Estimates from a network trained on simulations for real and hypothetical materials (not simulated directly)

Calculations on Rb$_3$Ca$_2$HgAuF$_{12}$ [Pm, No. 6] with ML-r2SCAN meta-GGA yield a hole effective mass m$_h$* of 11.2 m0.
With ML-r2SCAN meta-GGA, we obtain for the (01$\bar{1}$2) Sr$_3$Sm$_4$O$_9$ surface [R3, No. 146] (remark: 4f levels left out) an ionization energy of 4.10 eV.
Calculations on 4H-SiC with an a-Sm$_{0.9}$Al$_{0.1}$O$_{1.5}$ overlayer with ML-r²SCAN with hybrid band edges (remark: a learned potential made the glass; this method failed a lab check; 4f levels left out) yield a conduction band lineup (Sm$_{0.9}$Al$_{0.1}$O$_{1.5}$ measured from 4H-SiC) of -0.08 eV.
Calculations on substitutional Mg on the In site in BiInS$_3$ [P2$_1$/m, No. 11] with ML-r²SCAN+rVV10 with HSE06 band edges (remark: further charges may be stable) yield an acceptor level (-1/0) above E$_v$ of 0.13 eV.
With ML-r²SCAN with HSE06's shift, we obtain for amorphous Ta$_2$O$_5$–HfO$_2$–Ga$_2$O$_3$ (69.6 mol% Ta$_2$O$_5$, 21.4 mol% HfO$_2$, 8.9 mol% Ga$_2$O$_3$) (remark: a learned potential made the glass; this method failed a lab check) an estimated Tauc gap of 4.73 eV.
With ML-r²SCAN+rVV10 with HSE06 band edges, we obtain for the CsH(110)/rhombohedral In$_2$O$_3$(01$\bar{1}$2) interface a valence band lineup (CsH measured from In$_2$O$_3$) of 1.14 eV.
With ML-r²SCAN+rVV10 with HSE06 band edges, we obtain for a CuAl(001)/BaMgF$_4$(010) stack (remark: this method failed a lab check) an electron barrier height of 2.30 eV.
Calculations on Li$_2$Mo$_4$O$_{13}$ [P$\bar{1}$, No. 2] with ML-r2SCAN meta-GGA yield a hole effective mass m$_h$* of 6.5 m0.
With ML-r2SCAN meta-GGA, we obtain for Hf$_2$Mn$_3$Al [R$\bar{3}$m, No. 166] an intrinsic resistivity at 300 K of 63 μΩ cm.
With ML-r2SCAN meta-GGA, we obtain for a dilute Sc solute in Zn [I41/amd] an impurity solution energy relative to its pure element of -0.94 eV.
Calculations on the (0001) Fe$_3$Ga$_4$ surface [P6$_3$/m, No. 176] with an ML model of the study of adsorption in HSE06 (starting from r²SCAN+rVV10's structures) yield a HSE06 adsorption energy of CO of -1.57 eV.
With ML-r²SCAN, quasi-harmonic to first order, we obtain for Ta$_6$Co$_3$BC$_8$ [Cm, No. 8] an α$_V$/3 at 300 K (r2SCAN) of 5.7 10⁻⁶/K.
With ML-r²SCAN+rVV10, we obtain for amorphous Sn$_{16}$Ag$_4$As$_6$Te$_{74}$ (at.%) (remark: a learned potential made the glass) a mass per unit volume of 5.98 g/cc.
With ML-r2SCAN meta-GGA, we obtain for La and Tc on each other's sites in La2TcO5 [P4/n] (charge: 0) an antisite pair formation energy (nearby sites) of 4.58 eV.
With ML-r2SCAN meta-GGA, we obtain for La2PtGe3 [Fmmm] a bulk modulus K of 92 GPa.
With ML-r2SCAN meta-GGA, we obtain for the (111) surface of TiP2 [Cmcm] an electron work function of 4.45 eV.
With ML-r2SCAN meta-GGA, we obtain for the (103) surface of Li2BaSiSe4 [I-42m] an ionization energy of 5.29 eV.
With ML-r2SCAN meta-GGA, we obtain for Na$_3$MoN$_3$ [Cc, No. 9] an electron effective mass of 0.92 m0.
Calculations on Cr$_2$P$_2$Se$_3$S$_3$ [P$\bar{1}$, No. 2] with ML-r²SCAN+rVV10 yield a bulk modulus K of 27.2 GPa.
With ML-r²SCAN+U and HSE06, we obtain for CdMn$_2$SnO$_6$ [R3, No. 146] a static k value of 15.2.
With ML-r2SCAN meta-GGA, we obtain for CsNaPbF$_6$ [Cm, No. 8] an electron effective mass of 1.21 m0.
With ML-r²SCAN and r²SCAN+rVV10, we obtain for CsKSnS$_3$ [C2, No. 5] a static k value of 7.5.
With ML-r2SCAN meta-GGA, we obtain for a dilute Sb solute in Sn [I41/amd] an impurity solution energy relative to its pure element of 0.15 eV.
Calculations on YCoH6 [R-3m] with ML-r2SCAN meta-GGA yield a hole effective mass m$_h$* of 1.81 m0.